Rough figures, taken from calculations and perturbed at random

Task: estimate the approximate HSE06 result for calcium on the aluminum site paired with gallium in place of one aluminum atom in wurtzite AlN.
Answer: transition level above valence band (+1/0) 0.19 eV

Q: What does approximate HSE06 give for Na on the Ca site beside La on the Ca site in fluorite CaF2?
A: The binding energy with pair and constituents neutral is 7.94 eV.

Q: What does approximate HSE06 give for the Ga_As-V_As complex in zinc-blende GaAs (remark: Ga_As–v_As can rearrange into a lower defect; v_As can rearrange into a lower defect)?
A: The stabilization energy of the pair in Ga_As(-1) + v_As(+1) → Ga_As–v_As(0) is 0.46 eV.

Task: estimate the approximate HSE06 result for a nearest-neighbor pair of a vacant Si site and N at a C site in 3C-SiC.
Answer: ε(+1/0) referenced to the valence band edge 0.08 eV

Q: What does approximate r2SCAN give for B migration by the interstitial mechanism in ZrSiO4 [I41/amd] (zircon-type, charge +3)?
A: The activation energy for migration (along [0 0 1]) is 0.19 eV.

Task: estimate the approximate HSE06 result for a vacancy on the N sublattice next to Ge at a site normally held by Si in β-Si3N4.
Answer: association energy for Ge_Si(0) + v_N(-2) → Ge_Si–v_N(-2) 1.4 eV

Q: What does approximate HSE06 give for the first-neighbour pair formed by B substituting for Si and K at an interstitial site in α-quartz SiO2?
A: The binding energy associated with B_Si(-1) + K_i(+1) → B_Si–K_i(0) is 0.99 eV.

Task: estimate the approximate HSE06 result for a complex of a F_O substitution and magnesium in place of one hafnium atom in HfO2 [Pca21] (remark: the host may rearrange around F_O–Mg_Hf(+1)).
Answer: +1/-1 level below the conduction band minimum 5.05 eV

Task: estimate the approximate HSE06 result for the Be_Ga-H_i pair in β-Ga2O3.
Answer: binding energy of the pair in charge state +1 0.57 eV

Q: What does approximate HSE06 give for a complex of the C-on-O substitution and Y on the Zr sublattice at nearest-neighbour separation in HfZrO4 [Pc] (an ordered alloy)?
A: The ε(-1/-2) − E_V is 3.32 eV.

Task: estimate the approximate r2SCAN result for Cu(i), q = +1 in InP [F-43m] (zinc-blende).
Answer: hopping barrier for long-range diffusion (in all three dimensions) 0.79 eV

Task: estimate the approximate HSE06 result for B on Be's site next to a vacancy of Be in α-BeO.
Answer: binding energy (positive if they attract) (B_Be(+1) + v_Be(-2) → B_Be–v_Be(-1)) 1.85 eV